Properties predicted by machine learning for materials that may not exist (not first-principles results):

We ran an ML model of a dielectric-dependent hybrid+SOC on the β-AlIn₀.₂₅Ga₀.₇₅O₃/β-Al₀.₇₅In₀.₅Ga₀.₇₅O₃ interface, (001) orientation, at the in-plane lattice constant of β-Al₁.₂₅Ga₀.₇₅O₃ (remark: this method failed a lab check) and found that its valence band offset (β-AlIn₀.₂₅Ga₀.₇₅O₃ relative to β-Al₀.₇₅In₀.₅Ga₀.₇₅O₃) is -0.30 eV.